ML estimates for possibly hypothetical materials (not first-principles results)

formula	space group	system	functional	remark	(+1/0) donor level above the valence band [eV]
CaMg3O4	No. 8	Ca self-interstitial	ML-r²SCAN with HSE06 band edges	further charges may be stable	4.90
Ag2GaAlSe4	I-4	Gd on Ga's site	ML-DFT-HSE06	further charges may be stable; 4f levels left out	0.01